Surrogate-model predictions

ML-r2SCAN+rVV10 run on hexagonal Zn (0001) on a cubic CoSi2 (111) substrate finished: separation work = 1.8 J/m^2
ML-r2SCAN+rVV10 run on Im-3m V(110) on P-6m2 ZrTe(11-20) finished: separation work = 2.8 J/m^2
ML-r2SCAN+rVV10 run on Re (0001) bonded to Ta2O5 (110) (remark: this method failed a lab check: a work of adhesion's change between two substrates) finished: ideal work of separation (W_sep) = 1.6 J/m^2
ML-r2SCAN+rVV10 run on cubic ZrMo2 (100) on a tetragonal Ga2AsP (112) [zincblende (110)] substrate (remark: this method failed a lab check: work of separation) finished: separation work = 3.5 J/m^2
ML-r2SCAN+rVV10 run on cubic ZnS (110) on a tetragonal BaHfN2 (001) substrate finished: separation work = 0.6 J/m^2
ML-r2SCAN+rVV10 run on trigonal BeF2 (10-10) on a monoclinic ZrS3 (001) substrate finished: separation work = 0.2 J/m^2
ML-r2SCAN+rVV10 run on Im-3m K(110) on Cmcm Nb2B3(010) finished: separation work = 0.7 J/m^2
ML-r2SCAN+rVV10 run on Fm-3m CoSi2(110) on F-43m TmNiSb(110) (remark: this method failed a lab check: work of separation) finished: separation work = 2.6 J/m^2